Ga$_{3}$Y$_{2}$ScO$_{9}$ in P6$_{3}$cm, No. 185 (temperature: 300) was studied in ML-r2SCAN, where its mean lattice thermal conductivity with one isotope of each element at 300 K by the Boltzmann equation in r2SCAN equals 10.6 W/(m K).
Within ML-r2SCAN, Cu$_{5}$Pd$_{2}$Ru in I4/mmm, No. 139 is found to have an energy of formation of 0.05 eV per atom.
Within ML-r2SCAN, Hf2Ti2N in P4/mmm is found to have an estimated band gap of 0.00 eV.
Within ML-r2SCAN+rVV10 with HSE06 band edges, the V$_{2}$O$_{5}$(001)/Au(001) interface is found to have an electron barrier of 0.55 eV.
ZnSi on a-ZrO$_{2}$, interfacial oxygen 4.5 nm⁻² was studied in ML-r2SCAN (remark: a learned potential made the glass; this method failed a lab check), where its effective work function equals 3.95 eV.
Within ML-r2SCAN with HSE06 band edges, a magnesium-on-aluminum substitution in Al$_{3}$LaCaS$_{7}$ in P2$_{1}$, No. 4 (remark: further charges may be stable) is found to have a transition level above valence band (0/-1) of 0.92 eV.
Within ML-r2SCAN+rVV10, LaCsSiTe$_{4}$ in P2$_{1}$, No. 4 is found to have a mean electron mass of 0.91 electron masses.
a-Dy$_{0.7}$Y$_{0.3}$O$_{1.5}$ deposited on GaN was studied in ML-r2SCAN with hybrid band edges (remark: a learned potential made the glass; this method failed a lab check; 4f levels left out), where its electron barrier equals 1.27 eV.
A lithium-on-manganese substitution in Mn$_{2}$Y$_{5}$Gd$_{5}$Na$_{2}$K$_{2}$O$_{24}$ in C2, No. 5 was studied in ML-r2SCAN with HSE06 band edges (remark: further charges may be stable), where its transition level above valence band (0/-1) equals 0.85 eV.
Within ML-r2SCAN on a learned potential's paths, Sr migration by the vacancy mechanism in Sr3AlGe2 in Pnma (path: the easiest) is found to have a migration barrier of 0.63 eV.
Within ML-PBEsol+U, Ti$_{2}$YO$_{5}$ in Cmcm, No. 63 is found to have a static permittivity of 22.5.
A tungsten-on-niobium substitution in NbGaPbO$_{5}$ in C2/c, No. 15 was studied in ML-r2SCAN with HSE06 band edges (remark: further charges may be stable), where its transition level above valence band (+1/0) equals 2.80 eV.
Within an ML model of the study of adsorption in HSE06+D4 (starting from r2SCAN's structures), BiAuBa$_{2}$ (111) in Fm$\bar{3}$m, No. 225 is found to have an adsorption energy of H2O by HSE06+D4 of -0.65 eV.
ZnCaF$_{4}$ in Pnc2, No. 30 was studied in ML-r2SCAN+U and HSE06, where its electronic permittivity equals 2.15.
Sn$_{2}$Pd$_{2}$Sr$_{3}$P$_{4}$ in Cm, No. 8 was studied in ML-HSE06, where its estimated band gap equals 0.00 eV.
Within ML-HSE06 with spin–orbit coupling, the Ge/Ge$_{0.875}$Si$_{0.125}$ heterojunction, coherently strained to (001)-oriented Si$_{0.75}$Ge$_{0.25}$ (remark: this method failed a lab check) is found to have a hole barrier from the first layer into the second of 0.13 eV.